Learned estimates of DFT results for possibly hypothetical materials (not first-principles results):

According to ML-DFT (r2SCAN), orthorhombic Bi₂GeO₅ (Pnma) has a distance to the next valence band of 0.002 eV.